Estimates, from a fitted model

# ML-estimated high-frequency dielectric constant; ML-estimated highest zone-center phonon frequency [cm⁻¹]; ML-estimated enthalpy of formation [eV per atom]; ML-estimated band gap energy [eV]
CuSbPbS0.4Se2.6: 13, 278, -0.34, 0.88
Ba3P2: 9, 234, -1.2, 1.09
Pb1.83Ba1.4Nb0.6S6.39: 6.9, 435, -1.1, 1.69
CaCu3Si4O12: 3.3, 1005, -2.5, 2.92
HoSc3AlBr3O6: 3.7, 790, -3.3, 4.98
Al0.12Ga0.38In0.5Sb: 14, 312, -0.18, 0.55
CrPS3: 8, 553, -0.59, 1.30
Fe1.38Cr0.62O3: 6.0, 693, -1.9, 1.82
LaEu2Ta2O9: 4.4, 803, -3.5, 3.32
TlRhS2: 13, 336, -0.51, 0.62
ZnC2(SeN)2: 3.8, 2109, 0.16, 3.76
Cr5In0.96Nd0.04S8: 10, 394, -0.9, 0.90
Sr2NiN2: 5.9, 757, -0.70, 1.13
Na4ZnI2Br4: 2.9, 229, -1.5, 4.91
europium(III) bromide: 4.3, 183, -2.0, 2.45
NaLi2Co2F9: 2.2, 639, -2.6, 2.98
RbCoBr3: 3.3, 227, -1.3, 2.90
Cs5P7Ge4: 6.4, 430, -0.47, 1.65
SmGaIrO5: 6.5, 744, -2.2, 0.73
K2Zn4S5: 4.3, 357, -1.2, 3.57
SrS0.95Se0.05: 4.3, 213, -2.5, 4.19
LiCaAsO4: 2.9, 889, -2.4, 5.54
manganese dihydride: 6.1, 1483, -0.12, 2.95
Ca0.7575Ba0.2525AgSb: 14, 194, -0.74, 0.57
KTi2H3O6: 3.6, 2344, -2.3, 3.73
Li7Be2AlH2Se6: 4.3, 1089, -1.1, 3.72
Sr0.92Ca0.08F2: 2.1, 333, -4.2, 10.68
germanium(II) chloride: 4.4, 310, -0.9, 4.09
Sn0.92Te0.7S0.3: 30, 133, -0.35, 0.41
orthorhombic LiNbSiO5 (space group Pnma): 3.6, 1097, -2.9, 4.42
NaGaSe2: 5.4, 262, -1.0, 2.93
BaTi4Cu3O12: 6.2, 743, -2.6, 1.77